Estimates, from a fitted model

Columns: ML-estimated formation energy [eV/atom]; ML-estimated thermal conductivity [W/(m K)]
Pd3SeO5 | -0.73 5.8
In8S9 | -0.66 1.42
Ti2Cu2.83Ag0.17 | -0.08 21.3
TlSi | 0.19 17.2
NiO2 | -0.77 61
BeAl | -0.02 129
SrSc2O4 (Pnma, no. 62) | -3.73 4.40
ClBr | -0.12 1.24
Ru3PbSe7 | -0.46 2.31
Ir2MoO6 (P42/mnm, no. 136) | -1.26 9.7
MgHBr | -1.07 3.34
V2Te5 | -0.33 2.83
MgMn | 0.01 17.4
PdRuAuOF6 | -1.36 2.00
BaI2(H2O)2 (C2/c, no. 15) | -1.40 1.02
Pd3Ge (Pmmn, no. 59) | -0.50 7.8
AuRh2 | 0.12 58
Fe2PbO4 | -1.52 3.53
Cs2Ag4PtF10 | -1.73 0.389
Lu2Pb | -0.58 12.1
Li2Rh | -0.17 69
Ce2AsN | -1.65 2.79
HoAs2 | -1.05 6.6
Cs3Na(WO4)2 | -2.34 1.03
CrSO5 | -1.73 6.6
Mg2Se2S3O11 | -1.73 2.35
KHg3 (P63/mmc, no. 194) | -0.27 12.8
Mn3Nb | -0.13 10.6
AlSiW | -0.30 16.5
Y5As3 | -1.38 3.29
Tb3P5B2 | -1.08 4.31
V3N5 | -0.70 15.3